Machine-learning estimates, not calculations

crystal; space group; system; method; remark; result
ordered Hf0.5Zr0.5O2; Pc; pair made of substitutional B on the Zr site and interstitial O, compositionally ordered alloy; surrogate HSE06; shallow levels aren't counted; trap level E_t − E_v (+1/0) 1.4 eV
bixbyite indium sesquioxide; Ia-3; pair made of substitutional Cu on the In site and substitutional Ti on the In site; ML-HSE06; -; pairing energy (Cu_In× + Ti_In• ⇌ (Cu_In–Ti_In)•, positive = bound) 0.2 eV
Si2N2O; Cmc21; Zn migration by the interstitial mechanism, orthorhombic, charge +1; ML-estimated r2SCAN; -; migration barrier 0.4 eV
rock-salt zirconium mononitride; -; vacancy-assisted diffusion of substitutional Te on N sites; surrogate r2SCAN; -; migration barrier 4.02 eV
monoclinic zirconium oxide; P21/c; pair made of a Be interstitial and a N interstitial; ML-estimated HSE06; -; pairing energy (neutral defects, positive = bound) 4.19 eV
zinc-blende gallium(III) arsenide; -; pair made of an As vacancy defect and a Co interstitial; ML-estimated HSE06; -; pairing energy (Vac_As• + Co_i• ⇌ (Vac_As–Co_i)••, positive = bound) 0.36 eV
diamond-cubic germanium; -; K_i migration, charge state +1; ML-r2SCAN; -; migration barrier 1.34 eV
cubic boron arsenide; -; pair made of substitutional Ca on the B site and substitutional Mg on the B site; estimated HSE06; -; pairing energy (Ca_B× + Mg_B′ ⇌ (Ca_B–Mg_B)′, positive = bound) 0.28 eV
hexagonal boron nitride; -; pair made of substitutional W on the B site and a Cr interstitial; ML-HSE06; -; pairing energy (W_B× + Cr_i• ⇌ (W_B–Cr_i)•, positive = bound) 1.92 eV
monoclinic hafnium dioxide; P21/c; pair made of a Hf antisite on the O site and substitutional Na on the Hf site; ML-HSE06; -; pairing energy (Hf_O•••••• + Na_Hf′′′ ⇌ (Hf_O–Na_Hf)•••, positive = bound) 4.88 eV
rhombohedral lanthanum aluminum oxide; -; pair made of substitutional As on the Al site and substitutional C on the O site; ML-HSE06; shallow levels aren't counted; trap depth E_c − E_t (-2/-4) 0.04 eV
zinc-blende ZnS; F-43m; Y on Zn's site next to interstitial Cu; estimated HSE06; -; pairing energy (Y_Zn• + Cu_i• ⇌ (Y_Zn–Cu_i)••, positive = bound) -0.16 eV
rock-salt tantalum monocarbide; -; vacancy-assisted diffusion of substitutional Ge on Ta sites; estimated r2SCAN; -; migration barrier 4.33 eV
c-silicon; -; pair made of As on a lattice site and Pd on a lattice site; ML-HSE06; -; pairing energy (As_Si• + Pd_Si′ + e⁻ ⇌ (As_Si–Pd_Si)′, positive = bound) 0.89 eV
4H-silicon carbide; P63mc; pair made of substitutional Ge on the C site and an O interstitial; estimated HSE06; -; pairing energy (Ge_C× + O_i• ⇌ (Ge_C–O_i)•, positive = bound) 0.43 eV
zinc-blende CdTe; F-43m; interstitial F next to interstitial N; surrogate HSE06; shallow levels aren't counted; trap level E_t − E_v (+1/0) 0.25 eV
hafnon (hafnium orthosilicate); -; pair made of substitutional N on the O site and substitutional Sc on the Hf site; ML-predicted HSE06; -; pairing energy (N_O× + Sc_Hf′ ⇌ (N_O–Sc_Hf)′, positive = bound) 0.05 eV
α-aluminium oxide; R-3c; pair made of substitutional Re on the Al site and substitutional Si on the Al site; surrogate HSE06; shallow levels aren't counted; trap depth E_c − E_t (0/-1) 1.61 eV
zinc-blende gallium(III) phosphide; -; vacancy-assisted diffusion of substitutional Zr on Ga sites, charge state -2; ML-r2SCAN; -; migration barrier 2.15 eV
rutile germanium oxide; P42/mnm; pair made of a Ge vacancy defect and a Li interstitial; estimated HSE06; -; pairing energy (Vac_Ge′′′ + Li_i• ⇌ (Vac_Ge–Li_i)′′, positive = bound) 3.2 eV
zinc-blende GaSb; F-43m; Cu on Ga's site next to Se on Sb's site; surrogate HSE06; -; pairing energy (E_F at midgap, positive = bound) 0.75 eV
ceria (cerium(IV) oxide); Fm-3m; pair made of substitutional Cl on the O site and substitutional Sn on the Ce site; ML-estimated HSE06; -; pairing energy (neutral defects, positive = bound) 1.07 eV
2H-tungsten diselenide; P63/mmc; pair made of substitutional Ba on the W site and substitutional S on the Se site; ML-predicted HSE06; shallow levels aren't counted; trap level E_t − E_v (+1/0) 0.1 eV
anatase titania; -; vacancy-assisted diffusion of substitutional Zn on Ti sites, charge state -6; estimated HSE06; -; migration barrier 2.07 eV
β-gallia; -; pair made of substitutional C on the O site and substitutional P on the Ga site; ML-estimated HSE06; shallow levels aren't counted; trap level E_t − E_v (+6/+2) 1.75 eV
bcc molybdenum; -; vacancy-assisted diffusion of substitutional Sb on Mo sites; estimated r2SCAN; -; migration barrier 1.66 eV
2H-molybdenum(IV) sulfide; -; pair made of substitutional Ni on the Mo site and substitutional O on the S site; ML-estimated HSE06; shallow levels aren't counted; trap level E_t − E_v (0/-1) 0.46 eV
2H-tungsten disulphide; P63/mmc; pair made of substitutional Ge on the W site and substitutional Te on the S site; ML-estimated HSE06; -; pairing energy (Ge_W′ + Te_S× ⇌ (Ge_W–Te_S)′, positive = bound) 0.15 eV
C-type scandium(III) oxide; -; pair made of substitutional Ag on the Sc site and substitutional C on the O site; ML-predicted HSE06; -; pairing energy (neutral defects, positive = bound) 5.12 eV
hcp ruthenium metal; -; vacancy-assisted diffusion of substitutional F on Ru sites; ML-estimated r2SCAN; -; migration barrier 1.5 eV
wurtzite BeO; P63mc; P on O's site next to interstitial Cl; surrogate HSE06; -; pairing energy (P_O′ + Cl_i′′′ ⇌ (P_O–Cl_i)′′′′, positive = bound) 0.05 eV
tetragonal strontium titanium oxide; -; pair made of substitutional La on the Sr site and a Ni interstitial; surrogate HSE06; -; pairing energy (La_Sr• + Ni_i• ⇌ (La_Sr–Ni_i)••, positive = bound) -0.1 eV